# Properties predicted by machine learning for possibly hypothetical materials (not calculations)

[ML-r2SCAN+rVV10] triclinic Na2Li4Pt3Cl18 [P-1]: formation energy = -1.31 eV per atom
[ML-r2SCAN] cubic Mg3Os [Pm-3n], (310) surface: work function = 3.61 eV
[ML-r2SCAN+rVV10] monoclinic C16H8I2Fe2S2 [P21/c]: electron effective mass = 9.0 electron masses
[ML-r2SCAN] MgSnS2 [Pnma]: electronic permittivity by r2SCAN = 6.44